* Mg6Au5In (Immm), (112) surface: ML-r²SCAN+rVV10 surface energy σ 1.02 J/m2
* beta-K2SO4-type MoRb2O4(132) surface: ML-r²SCAN+rVV10 surface energy σ 0.38 J/m2
* ScOI (Pca21), (010) surface: ML-r²SCAN+rVV10 surface energy σ 0.13 J/m2
* CdTh5Se4 (Cmcm), (112) surface: ML-r²SCAN+rVV10 surface energy σ 1.06 J/m2